# Machine-learning estimates for known or invented materials (not calculations)

[ML-r2SCAN] intermetallic Co2AuAl3 (space group No. 123), Al–Au antisite pair, charge: 0: swap energy ΔE_swap for two nearby atoms = 1.2 eV
[ML-r2SCAN] intermetallic La3TaMo4Au4 (space group No. 156), Mo–Ta antisite pair, charge: 0: swap energy ΔE_swap for two nearby atoms = -0.1 eV
[ML-r2SCAN+rVV10] lanthanum zirconium arsenide La3ZrAs5 (space group No. 193), La–Zr antisite pair, charge: 0: swap energy ΔE_swap for two nearby atoms = 2.7 eV
[ML-r2SCAN] gold tin selenide AuSnSe4 (space group No. 12), Se–Sn antisite pair, charge: 0: swap energy ΔE_swap for two nearby atoms = 1.1 eV
[ML-r2SCAN] Ba2FeAlPO3 (space group No. 129), Al–Ba antisite pair, charge: 0: swap energy ΔE_swap for two nearby atoms = 5.5 eV
[ML-r2SCAN] Ba7Ru8O24 (space group Pm-3m), Ba and Ru on each other's sites, charge: 0: swap energy ΔE_swap for two nearby atoms = 5.8 eV
[ML-r2SCAN+rVV10] GeSb2Na4 (space group No. 166), Ge–Sb antisite pair, charge: 0: swap energy ΔE_swap for two nearby atoms = 0.7 eV
[ML-r2SCAN+U] Li2KUF8 (space group I-4m2), K and Li on each other's sites, charge: 0: swap energy ΔE_swap for two nearby atoms = 0.9 eV
[ML-r2SCAN] PuAu3 (space group Cmcm), Pu and Au on each other's sites, charge: 0: swap energy ΔE_swap for two nearby atoms = 1.8 eV
[ML-r2SCAN] Ca2Zr5In3Ga2Ge3 (space group No. 157), In–Zr antisite pair, charge: 0: swap energy ΔE_swap for two nearby atoms = 1.8 eV
[ML-r2SCAN] lithium vanadium oxide LiVO2 (space group No. 166), Li–V antisite pair, charge: 0: swap energy ΔE_swap for two nearby atoms = 1.7 eV
[ML-r2SCAN] La6TiNb3Zn3Ga6 (space group No. 6), Zn–Nb antisite pair, charge: 0: swap energy ΔE_swap for two nearby atoms = 0.5 eV
[ML-r2SCAN] molybdenum telluride Mo3Te (space group No. 82), Te–Mo antisite pair, charge: 0: swap energy ΔE_swap for two nearby atoms = 3.0 eV
[ML-r2SCAN] intermetallic TiRuSn3 (space group No. 223), Ti–Sn antisite pair, charge: 0: swap energy ΔE_swap for two nearby atoms = 1.5 eV
[ML-r2SCAN] vanadium sulfide V5S4 (space group No. 87), S–V antisite pair, charge: 0: swap energy ΔE_swap for two nearby atoms = 5.4 eV
[ML-r2SCAN] As2TeS2 (space group No. 15), As–Te antisite pair, charge: 0: swap energy ΔE_swap for two nearby atoms = 0.6 eV
[ML-r2SCAN] calcium palladium copper phosphide Ca2PdCuP2 (space group No. 187), Cu–Pd antisite pair, charge: 0: swap energy ΔE_swap for two nearby atoms = 0.0 eV
[ML-r2SCAN] Y3Rh4B4C3 (space group No. 12), B–Rh antisite pair, charge: 0: swap energy ΔE_swap for two nearby atoms = 3.1 eV
[ML-r2SCAN+rVV10] Mg2PbSiAs4 (space group No. 82), Pb–Si antisite pair, charge: 0: swap energy ΔE_swap for two nearby atoms = 0.3 eV
[ML-r2SCAN+rVV10] BaAgSb (space group P63/mmc), Ag and Sb on each other's sites, charge: 0: swap energy ΔE_swap for two nearby atoms = 2.4 eV
[ML-r2SCAN] GeSe (space group No. 160), Ge–Se antisite pair, charge: 0: swap energy ΔE_swap for two nearby atoms = 1.7 eV
[ML-r2SCAN] intermetallic VCo2 (space group No. 227), Co–V antisite pair, charge: 0: swap energy ΔE_swap for two nearby atoms = 0.4 eV
[ML-r2SCAN+U] calcium rhodium oxide CaRhO3 (space group No. 62), Ca–Rh antisite pair, charge: 0: swap energy ΔE_swap for two nearby atoms = 2.3 eV
[ML-r2SCAN] KH2PO4 (space group No. 2), K–P antisite pair, charge: 0: swap energy ΔE_swap for two nearby atoms = 5.5 eV